ML-estimated thermal conductivity of Cs3VSe4 at 300 K: 0.325 W/m·K